Q: What does ML-DFT (r2SCAN) give for a ScPd/6H-SiC (000-1) Schottky junction?
A: The interface energy is 1.5 J/m².

Q: What does ML-DFT (r2SCAN) give for GdSi on ZnO(000-1)?
A: The interface energy is -4.2 J/m².